Rough figures, taken from calculations and perturbed at random

monoclinic zirconia [P21/c], nearest-neighbor Hf_Zr–N_O pair by approximate HSE => (−/2+) thermodynamic transition level above the valence band edge 1.74 eV